* silicon magnesium oxynitride glass (Mg/(Si+Mg) = 0.25, N/(N+O) = 0.37): ML-r²SCAN (remark: a learned potential made the glass) estimated gap with tail states 3.42 eV
* hexagonal Ca4Mg2Au9Se3 (P-6m2): ML-r²SCAN formation energy -0.92 eV per atom
* tetragonal NaSrRhMoO6(0 0 1) surface (P4/nmm): ML-r²SCAN ionization potential 3.77 eV
* Ba0.5Ca0.5Sn0.5Ti0.5O3/PbTiO3 heterojunction, (001) orientation, at the in-plane lattice constant of Sr0.5Ca0.5TiO3: an ML model of a dielectric-dependent hybrid + spin-orbit coupling (remark: this method failed a lab check) hole barrier from the first layer into the second -1.71 eV
* KNbO3/Na0.5Ag0.5TaO3 heterojunction, (001) orientation, at the in-plane lattice constant of PbHfO3: an ML model of a dielectric-dependent hybrid + spin-orbit coupling (remark: this method failed a lab check) hole barrier from the first layer into the second -0.03 eV
* tetragonal Li2BeSnSe4(1 1 0) surface (I-4): an ML model of the study of adsorption in HSE06 (starting from r²SCAN's structures) adsorption energy of H by HSE06 0.18 eV
* MnTh6Cl15 (Im-3m): ML-r²SCAN+rVV10 plasma frequency 0.96 eV
* Si0.56Zr0.27Al0.17O1.91 glass: ML-r²SCAN (remark: a learned potential made the glass) static dielectric constant 7.45
* cubic Pd2CuSb(2 1 1) surface (Fm-3m): ML-r²SCAN surface energy 1.00 J/m²
* monoclinic Ir2Ni5(2 0 1) surface (C2/c): ML-RPBE adsorption energy of N by RPBE -0.13 eV
* hexagonal Sr (P63/mmc), dilute Pd solute: ML-r²SCAN heat of solution from its element -0.48 eV
* orthorhombic Sn2Te8RuSe33 (Ima2): ML-r²SCAN formation energy -0.04 eV per atom